Neural-network predictions for possibly hypothetical materials:

| compound | symmetry | method | conduction-band effective mass [m0] |
|---|---|---|---|
| Ag$_{2}$K$_{2}$Te$_{4}$Ti | C222 | ML-r²SCAN+rVV10 | 1.02 |